Machine-learning estimates, not calculations

ML-estimated r2SCAN+rVV10 predicts that Bi(0001)/Ti2GaC(0001) has a work of separation of 2.05 J m-2.
ML-estimated r2SCAN+rVV10 predicts that a Li(110) coating on orthorhombic perovskite-type LaGaO3(010) (remark: this method failed a lab check: a work of adhesion's change between two substrates) has a work of separation of 3.24 J m-2.